Calculated results with some random noise added

compound	symmetry	system	functional	remark	result
Al2O3	C2/m	Sn migration by the vacancy mechanism, θ-phase, on Al's site, paired with a vacancy of Al, charge -2	approximate DFT-r2SCAN	The r2SCAN search in the smaller supercell gave a path whose top lies 0.3 eV above this path's highest saddle in that same cell	migration energy (E$_{m}$) parallel to [0 1 0] 3.1 eV
molybdenum disulphide (MoS$_{2}$)	P6$_{3}$/mmc	diffusion of interstitial Be, bulk 2H, q = +2	approximate DFT-r2SCAN	-	migration barrier within the (0 0 1) plane 0.52 eV
silicon (Si)	-	vacancy-assisted diffusion of substitutional S on Si sites, q = +1, unpaired electrons: 1	approximate DFT-r2SCAN	The lowest form's or the saddle's largest moves, in the smaller cell and then in HSE06, add up to over 0.8 Å, so HSE06's value is less sure	3D migration barrier 2.11 eV
ZnSe	F-43m	Al migration by the vacancy mechanism, zinc-blende, on Zn's site, paired with a vacancy of Zn, charge -1	approximate DFT-r2SCAN	-	3D migration barrier 1.94 eV
titanium (Ti)	P6$_{3}$/mmc	vacancy-assisted diffusion of substitutional Pd on Ti sites, hcp	approximate DFT-r2SCAN	-	migration barrier within the (0 0 1) plane 0.96 eV
boron nitride (BN)	P6$_{3}$/mmc	diffusion of interstitial Ga, hexagonal, q = +1	approximate DFT-r2SCAN	-	migration barrier within the (0 0 1) plane 0.8 eV
silica (SiO$_{2}$)	P3$_{2}$21	diffusion of interstitial Ag, α-quartz, q = +1	approximate DFT-r2SCAN	-	migration energy (E$_{m}$) parallel to [0 0 1] 0.19 eV
zirconium silicate (ZrSiO$_{4}$)	I4$_{1}$/amd	diffusion of interstitial N, zircon-type, q = +3	approximate DFT-r2SCAN	-	3D migration barrier 2.32 eV
ordered In$_{0.5}$Ga$_{0.5}$As	P-4m2	diffusion of interstitial Na, ordered zinc-blende, q = +1	approximate DFT-r2SCAN	-	migration barrier within the (0 0 1) plane 0.74 eV
platinum (Pt)	-	vacancy-assisted diffusion of substitutional W on Pt sites	approximate DFT-r2SCAN	-	3D migration barrier 2.86 eV